Learned estimates of DFT results for materials that may not exist

| Compound | Method | Gibbs free energy of grain boundary segregation [eV] |
|---|---|---|
| Cr solute in Cu at 650 K | ML-r²SCAN | -0.30 |
| N solute in Au at 750 K | ML-r²SCAN | -0.31 |
| H solute in Cu at 900 K | ML-r²SCAN | -0.19 |
| Ta solute in Al at 500 K | ML-r²SCAN | -0.32 |
| Zr in Ir at 500 K | ML-r²SCAN | -0.79 |
| Au solute in Cu at 900 K | ML-r²SCAN | -0.32 |
| Hf solute in Au at 900 K | ML-r²SCAN | -0.15 |
| Rh-doped hcp-Co at 850 K | ML-r²SCAN | -0.18 |
| V-doped hcp-Co at 700 K | ML-r²SCAN | -0.16 |
| C solute in Pt at 500 K | ML-r²SCAN | -0.37 |
| F in Ti at 500 K | ML-r²SCAN | -0.19 |
| Fe solute in Cu at 800 K | ML-r²SCAN | -0.14 |
| Hf solute in Cu at 650 K | ML-r²SCAN | -0.84 |
| Ru-doped hcp-Co at 400 K | ML-r²SCAN | -0.20 |
| Zr solute in Mo at 900 K | ML-r²SCAN | -0.58 |
| Pd solute in Al at 550 K | ML-r²SCAN | -0.38 |
| Pb in Ti at 400 K | ML-r²SCAN | -0.36 |
| C solute in Pd at 600 K | ML-r²SCAN | -0.25 |
| Sr in Pd at 900 K | ML-r²SCAN | -0.99 |
| Si-doped hcp-Co at 800 K | ML-r²SCAN | -0.25 |
| Nb solute in Pt at 650 K | ML-r²SCAN | -0.06 |
| Ca solute in Cu at 650 K | ML-r²SCAN | -1.36 |
| P solute in Al at 850 K | ML-r²SCAN | -0.56 |
| I solute in Ir at 450 K | ML-r²SCAN | -1.83 |